Properties predicted by machine learning for possibly hypothetical materials.

| formula | symmetry | theory | remark | highest-frequency Γ mode without LO–TO splitting [cm-1] |
|---|---|---|---|---|
| Sm$_{2}$Ti$_{3}$TeO$_{11}$ | C2/c | ML-r²SCAN | without LO-TO splitting | 808 |
| LaRhO3 | Cmcm | ML-r²SCAN | without LO-TO splitting | 603 |
| Ca$_{2}$AlMnO$_{6}$ | P2$_{1}$/c | ML-r2SCAN+U | without LO-TO splitting | 739 |
| NaSbO3 | Pmma | ML-r²SCAN | without LO-TO splitting | 818 |
| Cs$_{2}$ScGaS$_{4}$ | P4/mbm | ML-r2SCAN+rVV10 | without LO-TO splitting | 405 |
| NaNb(BO$_{3}$)$_{2}$ | P$\bar{1}$ | ML-r2SCANh | without LO-TO splitting | 1388 |
| KGaNiF6 | P-31c | ML-r2SCAN+U | without LO-TO splitting | 542 |
| Ba2La4AuS3N3 | Cc | ML-r2SCAN+rVV10 | without LO-TO splitting | 473 |
| LaGa4 | I4/mmm | ML-r²SCAN | without LO-TO splitting | 236 |
| La$_{2}$V$_{2}$Tc$_{9}$Ge$_{6}$ | Fm$\bar{3}$m | ML-r²SCAN | without LO-TO splitting | 307 |
| rubidium manganese fluoride | I4/mcm | ML-r2SCAN+U | without LO-TO splitting | 437 |
| KPaO3 | P3m1 | ML-r2SCANh | without LO-TO splitting | 681 |
| AsP | P2$_{1}$3 | ML-r²SCAN | without LO-TO splitting | 395 |
| Zn$_{4}$SiNi$_{9}$Ge$_{6}$ | I4/mcm | ML-r²SCAN | without LO-TO splitting | 345 |
| BaCuBN$_{3}$ | P6$_{3}$/m | ML-HSE | without LO-TO splitting | 1765 |
| magnesium molybdate | Cmcm | ML-r²SCAN | without LO-TO splitting | 978 |